Machine-learning estimates, not calculations

P4132 Nb3Al2C(100) on Pm-3m CoAl(110) by ML-r2SCAN+rVV10 => work of interfacial separation 3.66 J/m^2
hexagonal Ti(10-10)/hexagonal Pt2Ge(10-11) interface by ML-r2SCAN+rVV10 => work of interfacial separation 5 J/m^2
tetragonal Ta2Ni(101)/rhombohedral RbDyS2(10-14) interface by ML-r2SCAN+rVV10 (remark: this method failed a lab check: work of separation) => work of interfacial separation 1.91 J/m^2
tetragonal CdSnAs2(100)/orthorhombic BaNb2O6(001) interface by ML-r2SCAN+rVV10 => work of interfacial separation 0.41 J/m^2
tetragonal Nb5Se4(100)/TiSi2(010) (Cmcm) interface by ML-r2SCAN+rVV10 => work of interfacial separation 1.25 J/m^2
cubic PrB6(111)/tetragonal Ta2Si(112) interface by ML-r2SCAN+rVV10 => work of interfacial separation 3.33 J/m^2
Pm-3m VTc(111) on Pm-3m TbMg(100) by ML-r2SCAN+rVV10 => work of interfacial separation 3.46 J/m^2
Pm-3m TiRe(110) on F-43m InP(100) by ML-r2SCAN+rVV10 (remark: this method failed a lab check: work of separation) => work of interfacial separation 3.44 J/m^2
orthorhombic Sc2S3(001)/trigonal CaMg2As2(0001) interface by ML-r2SCAN+rVV10 => work of interfacial separation 0.79 J/m^2
hexagonal NbSe2(0001)/cubic LaRu2(111) interface by ML-r2SCAN+rVV10 => work of interfacial separation 2.1 J/m^2
tetragonal Hf3Si2(110)/tetragonal CdSnP2(110) interface by ML-r2SCAN+rVV10 (remark: this method failed a lab check: work of separation) => work of interfacial separation 3.09 J/m^2
orthorhombic PdSi(011)/cubic PdCu3(100) interface by ML-r2SCAN+rVV10 => work of interfacial separation 3.03 J/m^2
cubic Nb3Sn(100)/hexagonal close-packed Os(10-11) interface by ML-r2SCAN+rVV10 => work of interfacial separation 5.19 J/m^2
tetragonal V8N(100)/cubic Rb2Te(110) interface by ML-r2SCAN+rVV10 (remark: this method failed a lab check: work of separation) => work of interfacial separation 1.14 J/m^2
monoclinic NbTe2(10-1)/Co2Si-type Ni2Ge(001) interface by ML-r2SCAN+rVV10 => work of interfacial separation 1.4 J/m^2
cubic BaNbO3(110)/tetragonal ZnGa2Te4(100) interface by ML-r2SCAN+rVV10 (remark: this method failed a lab check: work of separation) => work of interfacial separation 0.87 J/m^2
Cmcm TiSi2(010) on P4132 Nb3Al2C(100) by ML-r2SCAN+rVV10 => work of interfacial separation 3.74 J/m^2
cubic Fe3O4(110)/tetragonal Sn(100) interface by ML-r2SCAN+rVV10 => work of interfacial separation 0.94 J/m^2
TiAl3-type NbGa3(101)/WC-type ZrTe(10-10) interface by ML-r2SCAN+rVV10 => work of interfacial separation 1.02 J/m^2
CsCl-type PrMg(100)/cubic Yb(111) interface by ML-r2SCAN+rVV10 => work of interfacial separation 1.41 J/m^2
Na(110) on ZrSiO4(100) (zircon structure) by ML-r2SCAN+rVV10 (remark: this method failed a lab check: a work of adhesion's change between two substrates) => work of separation (WoS) 0.72 J/m^2
tetragonal TaRu(101)/low-BaSi2O5(100) interface by ML-r2SCAN+rVV10 (remark: this method failed a lab check: work of separation) => work of interfacial separation 1.08 J/m^2
Co(0001) deposited on NbB(010) (CrB type) by ML-r2SCAN+rVV10 (remark: this method has passed no lab check, and failed one on pairs that react) => work of separation (WoS) 4.4 J/m^2
cubic Ir3Ge7(110)/hexagonal Ti(10-10) interface by ML-r2SCAN+rVV10 => work of interfacial separation 4.09 J/m^2
cubic PbSe(100)/cubic ScPtSb(110) interface by ML-r2SCAN+rVV10 => work of interfacial separation 1.15 J/m^2
R-3m Sb2Te3(0001) on R-3 MnTiO3(0001) by ML-r2SCAN+rVV10 => work of interfacial separation 0.45 J/m^2
tetragonal Ti3Ge(110)/tetragonal MnF2(101) interface by ML-r2SCAN+rVV10 (remark: this method failed a lab check: work of separation) => work of interfacial separation 2.03 J/m^2
hexagonal Nb2GaC(0001)/antifluorite K2S(111) interface by ML-r2SCAN+rVV10 (remark: this method failed a lab check: work of separation) => work of interfacial separation 0.84 J/m^2
Fm-3m Mg2Si(110) on I4/mcm TlInSe2(110) by ML-r2SCAN+rVV10 => work of interfacial separation 1.04 J/m^2
tetragonal Ta2Si(101)/cubic LuPd(100) interface by ML-r2SCAN+rVV10 => work of interfacial separation 3.26 J/m^2
body-centered cubic W(110)/tetragonal Cr5B3(101) interface by ML-r2SCAN+rVV10 => work of interfacial separation 5.91 J/m^2
P-3m1 TiTe2(0001) on P63/mmc MgMoN2(0001) by ML-r2SCAN+rVV10 (remark: this method failed a lab check: work of separation) => work of interfacial separation 1.35 J/m^2